ML-r2SCAN+rVV10 gives P-3m1 PtTe2(0001) on Fd-3m YNi2(100) a shortest nearest-neighbor distance across the interface of 2.44 angstrom.